Surrogate-model predictions

Calculations on a vacancy of Ga next to interstitial Cl in wurtzite GaN (space group P63mc) with estimated HSE06 (remark: shallow levels aren't counted) yield a transition level above valence band (+1/0) of 0.93 eV.
Calculations on the (Fᵢ–V_C) defect complex in cubic diamond (carbon) with estimated HSE06 yield a binding energy (positive if they attract) (Fermi level at the conduction band's bottom) of 2.73 eV.
With ML-estimated HSE06, we obtain for the (Beᵢ–C_O) defect complex in cubic scandium oxide a binding energy (positive if they attract) (C_O(0) + Be_i(+2) → C_O–Be_i(+2)) of 1.05 eV.
Calculations on B on In's site next to Ti on In's site in zinc-blende InP (space group F-43m) with ML-estimated HSE06 (remark: shallow levels aren't counted) yield a transition level above valence band (+1/0) of 1.01 eV.
With surrogate HSE06, we obtain for the (Zr_Ga–B_Ga) defect complex in gallium arsenide a binding energy (positive if they attract) (between neutral defects) of 0.03 eV.
Calculations on a vacancy of W next to interstitial K in 2H-WSe2 (space group P63/mmc) with ML-HSE06 yield a binding energy (positive if they attract) (Fermi level at the valence band's top) of 0.46 eV.
Calculations on the (Ta_W–Se_S) defect complex in 2H-tungsten disulfide with estimated HSE06 yield a binding energy (positive if they attract) (between neutral defects) of -0.06 eV.
With surrogate HSE06, we obtain for Nb on C's site next to interstitial H in 4H-SiC (space group P63mc) a binding energy (positive if they attract) (Fermi level at the valence band's top) of 0.18 eV.
Calculations on the (V_O–In_Hf) defect complex in monoclinic ordered Hf₀.₅Zr₀.₅O₂ (space group Pc) (an ordered alloy) with estimated HSE06 (remark: shallow levels aren't counted) yield a transition level above valence band (+1/-1) of 3.74 eV.
With ML-estimated HSE06, we obtain for interstitial Cr next to interstitial Cu in diamond cubic Si (space group Fd-3m) (remark: shallow levels aren't counted) a transition level below conduction band (+2/+1) of 0.79 eV.
With ML-predicted HSE06, we obtain for interstitial Cr (Crᵢ) diffusion in tetragonal ordered In₀.₅Ga₀.₅As (space group P4̄m2) (ordered zinc-blende, neutral charge state) a migration barrier of 0.45 eV.
With surrogate HSE06, we obtain for As on O's site next to Zn on La's site in hexagonal La2O3 (space group P-3m1) a binding energy (positive if they attract) (Fermi level at mid-gap) of 1.35 eV.